Neural-network predictions (not first-principles results):

orthorhombic BaPbO3(110)/trigonal Mg4Ta2O9(0001) heterojunction
functional: ML-r²SCAN+rVV10 with HSE06 band edges
hole barrier from the film into the substrate: 0.64 eV

orthorhombic Na2PtO2(010)/monoclinic LaNbO4(010) heterojunction
functional: ML-r²SCAN+rVV10 with HSE06 band edges
hole barrier from the film into the substrate: 2.66 eV

tetragonal LaOF(100)/InSe(0001) (P6_3/mmc) heterojunction
functional: ML-r²SCAN+rVV10 with HSE06 band edges
hole barrier from the film into the substrate: -0.30 eV

cubic CaTe(100)/cubic Si(111) heterojunction, lattice match 2
functional: ML-r²SCAN+rVV10 with HSE06 band edges
hole barrier from the film into the substrate: -1.06 eV